According to ML-r2SCAN, In-Ge-Ti-O glass (cation ratio In:Ge:Ti = 48:28:24) (remark: a learned potential made the glass) has an ε(0) of 15.3.
According to ML-r2SCAN, a neutral missing Na atom (VNa) in Na2MnHfS4 (space group #10) (Na-rich) has a defect formation enthalpy ΔH_f of 2.55 eV.
At the ML-r²SCAN+rVV10 level, Ta-Ge-O glass (cation ratio Ta:Ge = 64:36) (remark: a learned potential made the glass) shows a gravimetric density of 6.26 g/cm³.
At the ML-r²SCAN+rVV10 with HSE06 band edges level, cubic NaF(100)/orthorhombic TcP3(100) shows a band offset VBM(NaF) − VBM(TcP3) of -3.52 eV.
At the ML-r²SCAN+rVV10 level, the (110) A15 Mo3Ir surface shows a surface formation energy of 3.43 J/m2.
According to ML-r2SCAN, Ti3Nb deposited on a-Al2O3, interfacial oxygen 2 nm⁻² (remark: a learned potential made the glass) has an unrelaxed work of adhesion of 3.39 J/m2.
According to ML-r2SCAN, Ba3Au2Ga4 (space group #12) has a K_0 of 43.1 GPa.
At the ML-r2SCAN level, the (10-10) IrGe surface (space group #157) shows an E_vac − E_F of 4.79 eV.
According to ML-r2SCAN, PdCoO2 on CdTe(001) has an interfacial energy of -1.34 J/m2.
At the ML-r²SCAN with HSE06 band edges level, H at an interstitial site (H(i)) in Sr2RuIO6 (space group #31) (in the growth that favours it most) (remark: further charges may be stable) shows a formation energy ΔE_f with the Fermi level at the center of the bandgap of 0.70 eV.
At the ML-r2SCAN level, Ca4FeSi (space group #2) shows a K_0 of 28.1 GPa.
According to ML-r2SCAN, RhPd2Al3 (space group #164) has a rigidity modulus of 55 GPa.
According to ML-HSE06, Ta-Al-Ge-O glass (cation ratio Ta:Al:Ge = 48:44:8) (remark: a learned potential made the glass) has a predicted electronic gap counting tail states of 4.86 eV.
At the ML-r²SCANh level, Be14Zn7GeN15 (space group #4) (remark: without LO-TO splitting) shows a highest optical phonon frequency at Γ of 952 1/cm.
According to ML-r²SCAN+rVV10 with HSE06 band edges, PbO(001) (litharge type) with an In(101) overlayer has an electron barrier height of 0.74 eV.
At the ML-r2SCAN level, Si-Al-Ta-O glass (cation ratio Si:Al:Ta = 49:31:20) (remark: a learned potential made the glass) shows a formation energy of -2.96 eV atom⁻¹.
According to ML-r2SCAN, TbGa3 (space group #221) has a plasma energy ħω_p of 7.10 eV.
At the ML-r²SCAN+rVV10 level, amorphous B26Si27N22H25 at 2.204 g/cm³ (remark: a learned potential made the glass) shows a formation energy of -0.32 eV atom⁻¹.
According to ML-r²SCAN with HSE06 band edges, the interface between Nb3Se4 and AlP(001) (remark: this method failed a lab check) has an electron barrier height of 0.75 eV.
At the ML-HSE06 level, Hf2SeS3 (space group #187) shows an ε_inf of 7.27.
According to ML-r2SCAN, the (111) surface of PdNi2Cu (space group P4/mmm) has an O adsorption energy (r2SCAN) of 0.13 eV.
According to ML-r²SCAN+rVV10, La3Hf2TaPSe8 (space group P-3m1) has an E_f of -1.72 eV atom⁻¹.
At the ML-r2SCAN level, Al alloyed with La (T = 500 K) shows a ΔG_seg (bulk → GB) of -1.82 eV.
According to ML-r2SCAN, Ag3Ga2LaSe6 (space group I-4) (remark: without LO-TO splitting) has a highest optical phonon frequency at Γ of 241 1/cm.